All results below come from a machine-learned surrogate that estimates what the named method would give; none is a calculation or measurement. Some random noise has been added.

The ML-estimated HSE06 result for the association energy (energy released on pairing, with all species neutral) of the first-neighbour pair formed by vanadium at an interstitial site and interstitial Ag in fluorite CaF2 is -0.1 eV.
As for a single Pt interstitial and substitutional H on the As site on neighbouring sites in zinc-blende GaAs (remark: all defects neutral), the binding energy with ML-estimated HSE06 comes out at 2.74 eV.
ML-estimated HSE06 predicts the neutral-pair binding energy (positive when the pair is more stable than its separate neutral parts) for N at an interstitial site immediately neighbouring Se at a site normally held by As in BAs (F-43m) to be 1.3 eV.
System: a pair of adjacent defects in Si3N4 (P63/m) comprising the Br-on-N substitution and C on the Si sublattice; functional: ML-estimated HSE06; binding energy (energy released when two neutral defects form a neutral pair): about 3.21 eV.
In this work, the neutral-pair binding energy for an empty Sn lattice site next to one Re atom in place of a host Sn atom in SnO at the ML-estimated HSE06 level is 1.0 eV.
For H at a site normally held by O and the Cu interstitial side by side in SiO2 (P3221), ML-estimated HSE06 gives the neutral-state binding energy as 2.8 eV.
Question: For Co occupying one Zr site paired with a single P atom replacing O at nearest-neighbour distance in ZrO2, what is the neutral binding energy (referenced to the two isolated neutral defects, positive if pairing is favoured) in ML-estimated HSE06? Answer: 3.4 eV.
Our ML-estimated HSE06 estimate of the binding energy (neutral pair relative to its separate neutral parts, positive if bound) for the Bi-on-As substitution immediately neighbouring an empty Al lattice site in AlAs (F-43m) is about 1.19 eV.
In the case of a pair of adjacent defects in SnO2 (P42/mnm) comprising a single Na atom replacing Sn and a single vanadium interstitial, the neutral binding energy (referenced to the two isolated neutral defects, positive if pairing is favoured) from ML-estimated HSE06 is 7.2 eV.
Here the pairing energy (isolated neutral defects minus neutral pair, positive if bound) for the nearest-neighbour pair of Cr at an interstitial site and the Sc-on-B substitution in zinc-blende BAs is given by ML-estimated HSE06 as 1.42 eV.
